{"compound": "monoclinic V₂SiSe₅", "space_group": "P2₁/m", "system": "neutral Vac_Si, μ_Si at the Si-rich limit", "method": "ML-r²SCAN", "E_f [eV]": 2.11}
{"compound": "non-crystalline Al₀.₆Hf₀.₃₃Ga₀.₀₇O₁.₆₆₅", "method": "ML-r2SCAN+rVV10", "remark": "a learned potential made the glass", "energy of formation ΔEf [eV/atom]": -3.33}
{"compound": "cubic TlSnO₃ (thallium tin oxide)", "space_group": "Pm-3m", "method": "ML-r2SCAN+rVV10, from the Fermi surface", "average plasma frequency [eV]": 3.74}
{"compound": "rhombohedral Ag₂Zn₄Al intermetallic", "space_group": "R-3m", "system": "(11-20) surface plane", "method": "ML-r²SCAN", "specific surface energy [J/m2]": 0.79}
{"compound": "C16H12N2OS", "space_group": "P-1", "method": "ML-r2SCAN+rVV10", "E_f [eV/atom]": -0.01}
{"compound": "trigonal ordered Ta₀.₅Nb₀.₅MoC", "space_group": "P-3m1", "method": "ML-r²SCAN", "free-carrier plasma frequency [eV]": 4.67}
{"compound": "orthorhombic MnLaSe₂Br", "space_group": "Pnma", "method": "ML-r2SCAN+rVV10", "mh [m_0]": 1.72}
{"compound": "FeAu", "space_group": "P4/mmm", "system": "(102) surface", "method": "ML-r²SCAN", "O adsorption energy (r2SCAN) [eV]": -0.34}
{"compound": "monoclinic AgMgAlTe₃ (silver magnesium aluminum telluride)", "space_group": "Cm", "system": "V_Te, in the growth environment that most promotes this defect", "method": "ML-r2SCAN+rVV10 with HSE06 band edges", "remark": "further charges may be stable", "formation energy ΔEf with the Fermi level at the center of the bandgap [eV]": 2.17}
{"compound": "monoclinic RaGdHgAtO₃", "space_group": "P2₁/c", "system": "(11-1) surface plane", "method": "ML-r2SCAN+rVV10", "specific surface energy [J/m2]": 0.53}
{"compound": "amorphous Si39Ta34Co27 oxide", "method": "ML-r2SCAN+rVV10", "remark": "a learned potential made the glass", "density (d) [g/cm3]": 4.91}
{"compound": "MgAg5", "space_group": "F-43m", "method": "ML-PBEsol + SOC", "room-temperature resistivity [μΩ-cm]": 4.9}